Rough figures, taken from calculations and perturbed at random

approximate HSE06 run on wurtzite GaN, C_N-Ge_Ga complex finished: defect-pair binding energy for C_N(0) + Ge_Ga(+1) → C_N–Ge_Ga(+1) = 0.55 eV